Learned estimates of DFT results for known or invented materials.

## monoclinic AlAgSiS4 [Pm]
ML-r²SCAN results
static relative permittivity: 7.2

## Nb3Ga/Ge(111) interface
ML-r2SCAN with HSE06 band edges results
remark: this method failed a lab check
Schottky barrier Φ_n: 0.49 eV

## rhombohedral B24H12Br2O6 [R3m]
ML-r2SCAN+rVV10 results
electron effective mass m*: 2.67 m_0

## PbTi0.25Ge0.75O3/K0.5Na0.5TaO3 heterostructure grown on SrSnO3(001)
an ML model of a dielectric-dependent hybrid with spin–orbit coupling results
remark: this method failed a lab check
conduction band lineup (second layer measured from the first layer): 0.43 eV

## a-Y0.65Zr0.18Hf0.09Si0.08O1.68
ML-r2SCAN+rVV10 results
remark: a learned potential made the glass
density: 5.46 g/cm^3

## In(101) on a La2SiO5(−101) (X1 oxyorthosilicate structure) substrate
ML-r2SCAN+rVV10 results
remark: this method failed a lab check
work of interfacial separation per unit area: 0.61 J/m^2

## TiAl/Si(110) interface
ML-r2SCAN with HSE06 band edges results
remark: this method failed a lab check
Schottky barrier Φ_n: 0.31 eV

## amorphous Se66Ta34 oxynitride with 40% N
ML-r²SCAN results
remark: a learned potential made the glass
per-atom formation energy: -1.50 eV/atom

## Ni9Ga8Si8 [F-43m], neutral Ni vacancy, Ni-rich
ML-r²SCAN results
defect formation energy: 0.48 eV

## (0 0 1)-oriented monoclinic Nd2Sr21O24 surface [P2/m]
ML-r²SCAN results
remark: 4f levels left out
valence band maximum below the vacuum level: 3.80 eV

## a-Y0.52Al0.25Ti0.23O1.61
ML-r²SCAN results
remark: a learned potential made the glass
static relative permittivity: 17.9

## tetragonal V2BaP2OF14 [P4/mmm], silicon replacing phosphorus (Si_{P})
ML-r2SCAN+rVV10 with HSE06 band edges results
remark: further charges may be stable
(0/1−) thermodynamic transition level above the valence band edge: 2.65 eV

## rhombohedral Al9Pt3Ba [R32]
ML-r²SCAN results
enthalpy of formation: -0.78 eV/atom

## rhombohedral TiKLiO3 [R3c]
ML-HSE06 results
remark: without LO-TO splitting
ω_max(Γ): 841 cm^-1

## ClAu [Cmcm], (101) surface
ML-r²SCAN results
surface energy per unit area: 0.10 J/m^2

## CaCO3 [P21], neutral Ca vacancy, Ca-rich
ML-r²SCAN results
defect formation energy: 10.52 eV

## CaAl2Te4 [I-4]
ML-r2SCAN+rVV10 results
electron effective mass m*: 0.65 m_0

## crystalline MoV/amorphous HfSiO4 interface
ML-r²SCAN results
remark: a learned potential made the glass; this method failed a lab check
WF_eff: 4.21 eV

## cubic NbBiBa2O6 [Fm-3m]
ML-r²SCAN results
bulk modulus B_0: 136 GPa

## hexagonal ordered Ba0.5Ca0.5Se [P63cm], for T = 300 K
ML-r²SCAN results
phonon thermal conductivity of the isotopically pure crystal: 3.01 W m⁻¹ K⁻¹

## β-Al0.75In0.5Ga0.75O3/β-Ga2O3 on β-Al0.25In0.25Ga1.5O3(010)
an ML model of a dielectric-dependent hybrid with spin–orbit coupling results
remark: this method failed a lab check
conduction band lineup (second layer measured from the first layer): -0.02 eV

## (0 0 1)-oriented tetragonal Sc2RaO2 surface [I4/mmm]
ML-PBEsol results
surface energy per unit area: 0.55 J/m^2

## a-Ga-N (25 at.% N, balance Ga, density 2.094 g/cm³)
ML-r2SCAN+rVV10 results
remark: a learned potential made the glass
Young's modulus of elasticity: 99 GPa

## In(101)/monolayer PdSe2
ML-r2SCAN+rVV10 results
energy per unit area to separate the interface into unrelaxed slabs: 0.63 J/m^2